Formula, Space group, Theory, Remark, Result
tetragonal CuV2SrGe3B2, "I4mm, no. 107", ML-r2SCAN, -, ΔH_f -0.31 eV atom⁻¹
Al2O3 with an Al3La overlayer, -, ML-r2SCAN, a learned potential made the glass; this method failed a lab check, effective work function 3.48 eV
triclinic InPt40Au15, "P1, no. 1", ML-r2SCAN, -, G 43.8 GPa
amorphous Si90B10 oxynitride with 70% N, -, ML-r²SCAN+rVV10, a learned potential made the glass, Young's modulus E 200 GPa